Neural-network predictions for materials that may not exist (not simulated directly).

With ML-r²SCAN, we obtain for CaVNiP2 in I-4m2 a plasma frequency of 2.15 eV. With ML-r²SCAN, we obtain for the (10-10) surface of Ru7Cu3 in P63mc an adsorption energy of NH3 by r2SCAN of -1.06 eV. Calculations on Ca5Si3 on In2AsP(001) with ML-r²SCAN yield an interface energy of -0.96 J/m². Calculations on In(101)/RuO2(101) (rutile structure) with ML-r2SCAN+rVV10 (remark: this method failed a lab check) yield a work of separation of 1.65 J/m². With ML-HSE06, we obtain for Br4Cs2Se in I4/mmm an estimated band gap of 2.96 eV. Calculations on BBr2CNSr3 in Pnma with ML-r²SCAN (remark: without LO-TO splitting) yield a highest zone-center phonon frequency of 1707 cm-1. Calculations on CdHg2O3 in Cc with ML-r2SCAN+rVV10 (remark: without LO-TO splitting) yield a highest zone-center phonon frequency of 527 cm-1. Calculations on amorphous hafnium boron zirconium oxide (B/(Hf+B+Zr) = 0.24, Zr/(Hf+B+Zr) = 0.11) with ML-r²SCAN (remark: a learned potential made the glass) yield a static dielectric constant of 16.1.